| formula | symmetry | case | method | ionization potential (IP) [eV] |
|---|---|---|---|---|
| Bi2FeTiO6 | P1, #1 | (01-1)-oriented surface | ML-r²SCAN+U | 4.27 |
| MgAl2Se2S2 | Cccm | (011) surface | ML-r²SCAN | 6.59 |
| NiCrO4·H2O | C2/c, #15 | (001)-oriented surface | ML-r²SCAN+U | 7.23 |
| Cs3Ag2O4 | Cmcm, #63 | (010)-oriented surface | ML-r²SCAN+rVV10 | 2.97 |
| ZnNi3O4 | R3m | (10-17) surface | ML-r²SCAN | 4.58 |
| thallium tantalum selenide | I-43m, #217 | (321)-oriented surface | ML-r²SCAN | 5.56 |
| Mg3SiO5 | P63mc, #186 | (10-10)-oriented surface | ML-r²SCAN | 5.28 |
| Zn4AlAsSe4 | Cmc21 | (110) surface | ML-r²SCAN | 5.82 |
| columbite-type zinc metavanadate | - | (110)-oriented surface | ML-r²SCAN+U | 8.27 |
| LaOI3 | Cmcm, #63 | (100)-oriented surface | ML-r²SCAN | 6.40 |
| BaSr(CO3)2 | R-3, #148 | (10-14)-oriented surface | ML-r²SCAN | 5.51 |
| CsYAc2Sb2Te2 | R-3m, #166 | (0001)-oriented surface | ML-r²SCAN+rVV10 | 1.38 |
| Ca3Mg4V4N6O14 | Cmmm, #65 | (110)-oriented surface | ML-r²SCAN | 4.38 |
| SnSiO4 | Cmmm, #65 | (010)-oriented surface | ML-r²SCAN | 7.61 |
| Ca3(AlO3)As | P63/mmc, #194 | (10-12)-oriented surface | ML-r²SCAN+rVV10 | 2.59 |
| magnesium dihydride | Cmce, #64 | (130)-oriented surface | ML-r²SCAN | 5.91 |
| Rb2K2ZnP2 | R-3m, #166 | (01-12)-oriented surface | ML-r²SCAN+rVV10 | 2.06 |
| RuMo2S4 | P-1, #2 | (010)-oriented surface | ML-r²SCAN+rVV10 | 5.42 |
| Ag3TaSe4 | P-43m | (111) surface | ML-r²SCAN+rVV10 | 5.13 |
| Sr5GeBi2 | Pnma | (201) surface | ML-r²SCAN+rVV10 | 2.91 |
| Ta3Si2Sb2As3O19 | P-1, #2 | (10-1)-oriented surface | ML-r²SCAN | 6.47 |
| C18H17BrO4 | P-1, #2 | (100)-oriented surface | ML-r²SCAN | 5.47 |
| In2Ga3O6N | P3m1, #156 | (0001)-oriented surface | ML-r²SCAN | 6.93 |
| Lu2O2(TcO3) | P21/c | (100) surface | ML-r²SCAN | 4.35 |
| Na2UW2O10 | P-1 | (001) surface | ML-r²SCAN | 7.26 |
| Cs2KNbS4 | Fddd, #70 | (001)-oriented surface | ML-r²SCAN+rVV10 | 4.89 |
| BiSbO2Se | Cmc21, #36 | (130)-oriented surface | ML-r²SCAN | 5.05 |
| Mg2CoCl6 | P-31m, #162 | (0001)-oriented surface | ML-r²SCAN+U+rVV10 | 7.82 |
| rubidium tetrathiophosphate | I-43m, #217 | (100)-oriented surface | ML-r²SCAN+rVV10 | 4.79 |
| ThHfTiN4 | Cmc21, #36 | (130)-oriented surface | ML-r²SCAN | 3.58 |
| Ca2TeS | P63/mmc, #194 | (10-10)-oriented surface | ML-r²SCAN+rVV10 | 4.94 |
| BiSc3Ge12Te18 | R-3, #148 | (11-20)-oriented surface | ML-r²SCAN+rVV10 | 4.95 |